Read every value below as a machine-learned estimate of what the stated method would give, not as a calculation or measurement. Some random noise has been added.

The table lists the estimated r2SCAN segregation energy (final minus initial energy as the dopant leaves the semiconductor interior for the best interface site) for the Ag_i defect in the interfacial region of ZrGe/Ge(001) (remark: an idealized interface) as about -1.9 eV.
According to estimated r2SCAN, the best-site segregation energy for substitutional Te on the Si site at the Si(110) face beneath a layer of PdSi (remark: an idealized interface) equals about -2.07 eV.
For an interface between RhSn2 and Si(111) containing an interstitial vanadium atom (remark: an idealized interface), estimated r2SCAN gives the segregation energy (best interface site versus semiconductor bulk, negative values favour pile-up) as -1.8 eV.
Estimated r2SCAN puts the bulk-to-interface segregation energy for Li at an interstitial site at the plane of contact between amorphous HfO2 and Si(001) (remark: an idealized interface; a learned potential made the glass) at -1.86 eV.
The estimated r2SCAN prediction for the interface segregation energy (lowest-energy interface site minus semiconductor bulk site) of Al on a host lattice site in the interfacial region of NiB (relaxed from COD 9008947)/Ge(110) (remark: an idealized interface) is about -1.2 eV.
In the estimated r2SCAN description of Be on the Si sublattice at the plane of contact between Y (hcp) and SiGe(001) (remark: an idealized interface), the segregation energy (best interface site versus semiconductor bulk, negative values favour pile-up) is -1.7 eV.
[estimated r2SCAN] The energy of segregation (dopant at the optimal interface site minus dopant in the semiconductor) for As substituting for Si at the interface that SiGe(001) forms with Lu (remark: an idealized interface) is -2.0 eV.
Estimated r2SCAN segregation energy (energy change on moving the dopant from inside the semiconductor to its most stable interface site) for the C_i defect at the interface between Cr3Si (A15) and SiGe(001) (remark: an idealized interface): -2.3 eV.
